Learned estimates of DFT results for possibly hypothetical materials:

ML-r²SCAN+rVV10 run on monoclinic GdHBr₂ (space group Cm, #8) finished: highest zone-center longitudinal optical phonon frequency = 1177 cm-1
ML-r2SCAN run on rhombohedral RbSn₄As₃O₁₂ (space group R3c, #161) finished: highest zone-center longitudinal optical phonon frequency = 863 cm-1